A fitted model's guesses (not simulated directly)

Sr2EuTi3Br4Cl8O3 (3 0 -4) (#4), from the bulk band edges by ML-HSE -> ionization energy 6.08 eV
Rb4Na4TeSe3 (#2) by ML-r²SCAN -> rigidity modulus 9.8 GPa
a-Ge–As–Sb–Se–S (12 at.% Ge, 22 at.% As, 26 at.% Sb, 28 at.% Se and 12 at.% S) by ML-r2SCAN+D3 (remark: a learned potential made the glass) -> estimated energy gap excluding band tails 1.34 eV
FeP4 (P21/c), O on P's site by ML-r2SCAN with HSE06 band edges (remark: further charges may be stable) -> acceptor level (0/1-) above Ev 1.65 eV
Li6Mo9WSe12S3 (P63/mcm) by ML-r2SCAN and r2SCAN+rVV10 -> εs 15.9
sodium (110)/lithium chloride (110) stack by ML-r2SCAN+rVV10 with HSE06 band edges -> φBn 2.32 eV
ThCo2Pt3 intermetallic (#146), (21-31) surface by ML-r²SCAN -> workfunction 4.13 eV
Co2PdS2O2 (#12) by ML-r2SCAN+rVV10 -> rigidity modulus 28.1 GPa
titanium niobium carbide (Ti4NbC4) (#87), (0 0 1) surface by ML-RPBE -> RPBE-calculated adsorption energy E_ads for CO -2.79 eV
HgCl (I4/mmm) by ML-r2SCAN+rVV10 -> estimated VBM–CBM gap 2.46 eV
molybdenum phosphide/silicon (100), with interfacial In by ML-r²SCAN -> interface energy E_int 1.43 J/m²
Ni(111) on MoSi2(101) (molybdenum disilicide structure) by ML-r2SCAN+rVV10 (remark: this method failed a lab check) -> ideal work of separation 4.33 J/m²